Neural-network predictions

Within ML-r²SCAN+rVV10 with HSE06 band edges, Pd(111) deposited on RbSmO₂(0001) (remark: this method failed a lab check; 4f levels left out) is found to have an n-type Schottky barrier height of 4.2 eV.

Hf(0001) deposited on NiO(100) was studied in ML-r²SCAN+rVV10 with HSE06 band edges (remark: this method failed a lab check), where its n-type Schottky barrier height equals 2.1 eV.

Within ML-r²SCAN+rVV10 with HSE06 band edges, Cmcm Pd3Te2(110) on P63mc AlN(11-20) (remark: this method failed a lab check) is found to have an n-type Schottky barrier height of 3.2 eV.

Within ML-r²SCAN+rVV10 with HSE06 band edges, TiSi₂(010) [Cmcm] deposited on As₂O₅(100) (remark: this method failed a lab check) is found to have an n-type Schottky barrier height of 0.0 eV.

ScSi(010) deposited on cubic GeTe(100) was studied in ML-r²SCAN+rVV10 with HSE06 band edges (remark: this method failed a lab check), where its n-type Schottky barrier height equals 0.2 eV.

tetragonal MoO₂(101) deposited on NaF(100) was studied in ML-r²SCAN+rVV10 with HSE06 band edges (remark: this method failed a lab check), where its n-type Schottky barrier height equals 2.4 eV.

TaSb₂(10-1) deposited on AgIn₅Se₈(001) was studied in ML-r²SCAN+rVV10 with HSE06 band edges (remark: this method failed a lab check), where its n-type Schottky barrier height equals 0.2 eV.

LuS(100) deposited on BiOCl(001) was studied in ML-r²SCAN+rVV10 with HSE06 band edges (remark: this method failed a lab check), where its n-type Schottky barrier height equals -0.5 eV.